Compound & Symmetry & Case & Theory & Remark & Result \\
\hline
La2Sb4ZnAs3 & C2/m & - & ML-r²SCAN & - & interband contribution to ε$_{2}$ at 1.25 eV 21 \\
RhCu$_{2}$S & No. 25 & - & ML-r²SCAN & - & rms Fermi velocity ⟨v_F²⟩^(1/2) 4.7 ×10⁵ m/s \\
MgAuF$_{5}$ & No. 8 & - & ML-r²SCAN shifted to the HSE06 gap & - & reciprocal dispersive power 36 \\
SbPOs$_{2}$O$_{8}$ & No. 2 & - & ML-r²SCAN & - & cohesive energy E$_{c}$ 5.2 eV/atom \\
Bi$_{3}$(TeO$_{6}$)(GdO$_{3}$) & No. 173 & (10-10)-oriented surface, from the bulk band edges & ML-HSE & - & CBM depth below vacuum 2.7 eV \\
Co$_{3}$O$_{2}$F$_{4}$ & No. 2 & - & ML-r²SCAN+U shifted to the HSE06 gap & - & photon energy at which the direct absorption coefficient reaches 1 μm⁻¹ 2.2 eV \\
CaMg4CdTe2Se4 & Pmn21 & - & ML-r²SCAN+rVV10 and r²SCAN & - & average ħω_LO 31 meV \\
U2O5 & Pbam & - & ML-r²SCAN & - & magnetisation μ$_{0M}$ 0.00 T \\
CaGa8 & I4/mmm & - & ML-r²SCAN & - & real part of the dielectric constant at a wavelength of 633 nm -40 \\
Sr5BaS6 & C2/m & - & ML-r²SCAN and r²SCAN+rVV10 & - & normal-incidence reflectivity from ε$_{∞}$ 0.12 \\
Pt$_{2}$ZnGa & No. 123 & - & ML-r²SCAN & - & dielectric loss factor ε″ at 633 nm wavelength 11 \\
Sr4ZnO5 & R3m & - & ML-r²SCAN & - & max. longitudinal piezo coefficient d 8 pC/N \\
P4/nmm CaHBr(001) on P212121 BaGeO3(001) & - & - & ML-r²SCAN+rVV10 & - & interface dipole potential step ΔV 0.3 eV \\
Zr$_{2}$PdFe$_{3}$Al$_{2}$ & No. 156 & - & ML-r²SCAN & - & minimum plasma energy ħω_p 1.7 eV \\
RbAlSe$_{2}$ & No. 122 & antisite rubidium on the aluminum sublattice & ML-HSE & further charges may be stable & E$_{c}$ − ε(0/-) 2.5 eV \\
LaTi2Al20 & Fd-3m & - & ML-r²SCAN & - & smallest principal Drude plasma energy ħω_p 2.9 eV \\